compound, theory, remark, conduction band step from In₀.₆₈₇₅Ga₀.₃₁₂₅As to In₀.₅₆₂₅Ga₀.₄₃₇₅As [eV]
"InGaAs (In content 68.75%)/InGaAs (In content 56.25%) interface, pseudomorphic on GaAs(001)", ML-HSE06+SOC, this method failed a lab check, 0.11